Estimated by a model fitted to DFT

1. monoclinic HfO2 in #14, nearest-neighbor Re_Hf–V_O pair: estimated HSE06 pairing energy (energy released on pairing) for Re_Hf^{0} + V_O^{0} ⇌ (Re_Hf-V_O)^{0} 0.93 eV
2. wurtzite GaN in P63mc, Hf on Ga's site next to interstitial Ga: ML-predicted HSE06 pairing energy (energy released on pairing) for neutral defects 0.65 eV
3. wurtzite ZnO, nearest-neighbor K_i–Li_i pair: estimated HSE06 pairing energy (energy released on pairing) for EF at the VBM -0.33 eV
4. tetragonal SrTiO3, nearest-neighbor Ga_Ti–Mg_Sr pair: ML-predicted HSE06 pairing energy (energy released on pairing) for Ga_Ti^{-} + Mg_Sr^{0} ⇌ (Ga_Ti-Mg_Sr)^{-} -0.04 eV
5. β-Si3N4, nearest-neighbor Ga_Si–Ta_Si pair: surrogate HSE06 pairing energy (energy released on pairing) for EF at the VBM 0.16 eV
6. cubic CaF2, nearest-neighbor Al_Ca–H_i pair: ML-HSE06 pairing energy (energy released on pairing) for Al_Ca^{+} + H_i^{+} ⇌ (Al_Ca-H_i)^{2+} 0.23 eV
7. HfZrO4 in Pc, F on O's site next to S on O's site, an ordered alloy: ML-predicted HSE06 pairing energy (energy released on pairing) for Fermi level at the host's own trapped hole's level -1.01 eV
8. alpha-quartz SiO2 in P3221, interstitial Cu next to interstitial H: ML-HSE06 pairing energy (energy released on pairing) for Cu_i^{2+} + H_i^{+} ⇌ (Cu_i-H_i)^{3+} -1.79 eV
9. InGaZnO4 in #10, nearest-neighbor Li_Ga–Sr_In pair, ordered arrangement of the alloy atoms: surrogate HSE06 pairing energy (energy released on pairing) for Li_Ga^{0} + Sr_In^{-} ⇌ (Li_Ga-Sr_In)^{-} 0.41 eV
10. m-ZrO2, nearest-neighbor Al_Zr–O_i pair: estimated HSE06 pairing energy (energy released on pairing) for Al_Zr^{-} + O_i^{2-} ⇌ (Al_Zr-O_i)^{3-} 0.05 eV
11. alpha-Ge, nearest-neighbor In_Ge–Te_Ge pair: ML-estimated HSE06 pairing energy (energy released on pairing) for EF at midgap 0.89 eV
12. diamond (C), nearest-neighbor Fe_i–H_i pair: ML-HSE06 pairing energy (energy released on pairing) for Fe_i^{0} + H_i^{0} ⇌ (Fe_i-H_i)^{0} 2.69 eV
13. theta-Al2O3 in #12, nearest-neighbor Na_Al–Te_O pair: ML-predicted HSE06 pairing energy (energy released on pairing) for neutral defects 3.95 eV
14. ZrSiO4 in I41/amd, Nb on Si's site next to W on Si's site: ML-HSE06 pairing energy (energy released on pairing) for neutral defects 0.52 eV
15. 2H-MoS2 in P63/mmc, Al on Mo's site next to C on S's site: estimated HSE06 pairing energy (energy released on pairing) for Al_Mo^{2-} + C_S^{0} ⇌ (Al_Mo-C_S)^{2-} 0.46 eV
16. 4H-SiC, nearest-neighbor Pd_C–Sc_Si pair: ML-estimated HSE06 pairing energy (energy released on pairing) for Pd_C^{2+} + Sc_Si^{0} ⇌ (Pd_C-Sc_Si)^{2+} 1.81 eV
17. β-Ga2O3 in #12, nearest-neighbor Li_Ga–Na_i pair: ML-estimated HSE06 pairing energy (energy released on pairing) for EF at the CBM 1.63 eV
18. wurtzite AlN, nearest-neighbor Ca_Al–In_Al pair: estimated HSE06 pairing energy (energy released on pairing) for Ca_Al^{0} + In_Al^{0} ⇌ (Ca_Al-In_Al)^{0} -0.05 eV
19. zinc-blende InP in F-43m, Ag on In's site next to N on P's site: ML-predicted HSE06 pairing energy (energy released on pairing) for neutral defects 0.23 eV
20. Si2N2O in Cmc21, interstitial Cl next to interstitial Cu: ML-predicted HSE06 pairing energy (energy released on pairing) for Cl_i^{-} + Cu_i^{+} ⇌ (Cl_i-Cu_i)^{0} 1.61 eV
21. diamond cubic Si in Fd-3m, F on Si's site next to interstitial H: estimated HSE06 pairing energy (energy released on pairing) for F_Si^{0} + H_i^{+} ⇌ (F_Si-H_i)^{+} 2.43 eV
22. BN in #216, nearest-neighbor Si_B–F_i pair: ML-predicted HSE06 pairing energy (energy released on pairing) for Si_B^{+} + F_i^{0} ⇌ (Si_B-F_i)^{+} 0.39 eV
23. CuAu-I ordered InGaAs2 in P-4m2, F on As's site next to P on Ga's site, an ordered alloy: ML-HSE06 pairing energy (energy released on pairing) for EF at the CBM 1.39 eV
24. bixbyite In2O3 in Ia-3, Al on In's site next to Be on In's site: ML-estimated HSE06 pairing energy (energy released on pairing) for Al_In^{+} + Be_In^{+} ⇌ (Al_In-Be_In)^{2+} 0.36 eV
25. MgO in #225, nearest-neighbor Cl_O–V_Mg pair: estimated HSE06 pairing energy (energy released on pairing) for Cl_O^{+} + V_Mg^{-} ⇌ (Cl_O-V_Mg)^{0} 1.86 eV
26. hafnon (HfSiO4), nearest-neighbor Cd_Si–N_O pair: ML-predicted HSE06 pairing energy (energy released on pairing) for Cd_Si^{0} + N_O^{+} ⇌ (Cd_Si-N_O)^{+} 3.26 eV
27. hexagonal La2O3 in #164, nearest-neighbor Sr_La–Cu_i pair: ML-HSE06 pairing energy (energy released on pairing) for Sr_La^{-} + Cu_i^{+} ⇌ (Sr_La-Cu_i)^{0} 0.28 eV